formula  functional  remark  interfacial work of separation [J/m^2]
fluorite-type BaF₂(111)/TiN(001) interface  ML-r2SCAN+rVV10  this method failed a lab check  0.57
Sr-terminated orthorhombic perovskite-type SrHfO₃(101)/NiAl(110) interface  ML-r2SCAN+rVV10  this method failed a lab check  1.33
C40-type TaSi₂(0001)/CuAu(101) interface  ML-r2SCAN+rVV10  this method failed a lab check  3.04
V-terminated 211 MAX-type V₂AlC(0001)/Re(0001) interface  ML-r2SCAN+rVV10  this method failed a lab check  5.85
rutile-type IrO₂(101)/Pb(111) interface  ML-r2SCAN+rVV10  this method failed a lab check  1.61
rock salt-type NaF(001)/CuAu(101) interface  ML-r2SCAN+rVV10  this method failed a lab check  0.39
Au(001) on Ta-ended Ta2AlC(0001) (211 MAX structure)  ML-r2SCAN+rVV10  this method failed a lab check  4.37
lithium niobate-type LiNbO₃(112̄0)/Ca(001) interface  ML-r2SCAN+rVV10  this method failed a lab check  1.82
molybdenum disilicide-type MoSi₂(001)/Os(0001) interface  ML-r2SCAN+rVV10  this method failed a lab check  4.83
ThH2-type Pt₂Si(112)/Rh(111) interface  ML-r2SCAN+rVV10  this method failed a lab check  3.86
Sc(0001) on LaInO3(010) (orthorhombic perovskite structure)  ML-r2SCAN+rVV10  this method failed a lab check  4.50
CoAl(110) on Ti-ended Ti2SnC(0001) (211 MAX structure)  ML-r2SCAN+rVV10  this method failed a lab check  4.65